A (112)-oriented surface of Co2Cu13 (space group P-1) was studied in ML-r2SCAN, where its work function φ equals 4.83 eV. A (130)-oriented surface of BaNbIr (space group Cmcm) was studied in ML-r2SCAN, where its work function φ equals 2.63 eV.